At the ML-HSE06 + SOC level, the In0.6875Al0.3125As0.9375P0.0625/GaSb interface, pseudomorphic on In0.375Al0.625As(001) (remark: this method failed a lab check) shows a VBM of In0.6875Al0.3125As0.9375P0.0625 relative to GaSb of -1.02 eV.

According to ML-r²SCAN, AuRbCsBr [R3m] has a direction-averaged phonon thermal conductivity of the isotopically pure crystal at 300 K from the Boltzmann transport equation with r2SCAN of 0.51 W m-1 K-1.

According to ML-r²SCAN with HSE06 band edges, a N substitutional on O in AlLi5O4 [Pbca] (remark: further charges may be stable) has an acceptor ionization energy (0/-) of 3.36 eV.

According to ML-r²SCAN+rVV10 with HSE06 band edges, hexagonal Hf5Ge3 (10-10) on top of monoclinic In6S7 (100) (remark: this method failed a lab check) has an electron Schottky barrier of 0.12 eV.

At the ML-r²SCAN+rVV10 with HSE06 band edges level, Rh(111) on LaGaO3(010) (orthorhombic perovskite structure) shows an electron Schottky barrier of 3.08 eV.

According to ML-HSE, the (1 0 0) Ti2RhGaLi2O8 surface [P212121] (from the bulk band edges) has a VBM depth below vacuum of 6.30 eV.

According to ML-r²SCAN+rVV10 with HSE06 band edges, monolayer PbI2 on Sb(01-12) (remark: this method failed a lab check) has an electron Schottky barrier of -0.01 eV.

According to ML-r²SCAN, the Ni(Tl) alloy at 750 K has a GB segregation free energy of -0.97 eV.